Machine-learning estimates, not calculations

* beta-Ga2O3 in C2/m, defect pair of substitutional chlorine on the oxygen site and substitutional antimony on the gallium site: surrogate HSE06 pairing energy for Fermi level at the host's own trapped hole's level (positive means attraction) -1.09 eV
* m-HfO2, defect pair of substitutional yttrium on the hafnium site and an interstitial nitrogen atom: ML-predicted HSE06 pairing energy for Y_Hf¹⁻ + N_i¹⁺ -> (Y_Hf-N_i)⁰ (positive means attraction) 0.56 eV
* quartz (SiO2) in P3_221, defect pair of substitutional nitrogen on the oxygen site and substitutional zinc on the silicon site: ML-HSE06 pairing energy for N_O¹⁻ + Zn_Si²⁻ -> (N_O-Zn_Si)³⁻ (positive means attraction) -1.99 eV
* diamond cubic Si, defect pair of a substitutional potassium dopant and a substitutional sulfur dopant: surrogate HSE06 pairing energy for K_Si¹⁻ + S_Si⁰ -> (K_Si-S_Si)¹⁻ (positive means attraction) 2.83 eV
* 3C-SiC in F-43m, interstitial Be next to interstitial vanadium (V, which isn't a vacancy): ML-HSE06 pairing energy for Be_i²⁺ + vanadium_i²⁺ -> (Be_i-vanadium_i)⁴⁺ (positive means attraction) -1.33 eV
* cubic In2O3, defect pair of substitutional cadmium on the indium site and substitutional zirconium on the indium site: surrogate HSE06 pairing energy for Cd_In⁰ + Zr_In¹⁺ -> (Cd_In-Zr_In)¹⁺ (positive means attraction) 0.23 eV
* sapphire (Al2O3), defect pair of substitutional arsenic on the oxygen site and a native oxygen interstitial: estimated HSE06 pairing energy for As_O¹⁻ + O_i²⁻ -> (As_O-O_i)³⁻ (positive means attraction) -0.08 eV
* wurtzite GaN, defect pair of substitutional indium on the gallium site and substitutional tellurium on the nitrogen site: ML-predicted HSE06 pairing energy for In_Ga⁰ + Te_N²⁺ -> (In_Ga-Te_N)²⁺ (positive means attraction) -0.04 eV
* zincblende InP in F-43m, defect pair of substitutional boron on the indium site and an interstitial nickel atom: ML-HSE06 pairing energy for B_In⁰ + Ni_i¹⁺ -> (B_In-Ni_i)¹⁺ (positive means attraction) 0.29 eV
* rutile GeO2, defect pair of substitutional nitrogen on the oxygen site and an interstitial lithium atom: surrogate HSE06 pairing energy for N_O¹⁻ + Li_i¹⁺ -> (N_O-Li_i)⁰ (positive means attraction) 0.7 eV
* HfZrO4 in Pc, defect pair of an interstitial carbon atom and an interstitial potassium atom, ordered alloy phase: surrogate HSE06 pairing energy for C_i⁴⁺ + K_i¹⁺ -> (C_i-K_i)⁵⁺ (positive means attraction) -0.33 eV
* monoclinic ZrO2, defect pair of substitutional arsenic on the zirconium site and an interstitial hydrogen atom: estimated HSE06 pairing energy for As_Zr¹⁻ + H_i¹⁺ -> (As_Zr-H_i)⁰ (positive means attraction) 0.8 eV
* hexagonal BN, defect pair of substitutional niobium on the boron site and substitutional phosphorus on the nitrogen site: ML-predicted HSE06 pairing energy for Nb_B¹⁺ + P_N⁰ -> (Nb_B-P_N)¹⁺ (positive means attraction) 1.03 eV
* cubic Sc2O3 in Ia-3, interstitial Cr next to interstitial F: ML-estimated HSE06 pairing energy for neutral defects (positive means attraction) 3.53 eV
* wurtzite AlN in P63mc, As on N's site next to Zr on Al's site: estimated HSE06 pairing energy for As_N²⁺ + Zr_Al¹⁺ -> (As_N-Zr_Al)³⁺ (positive means attraction) -0.68 eV
* Ge-I, defect pair of a substitutional beryllium dopant and a substitutional indium dopant: ML-estimated HSE06 pairing energy for neutral defects (positive means attraction) 0.03 eV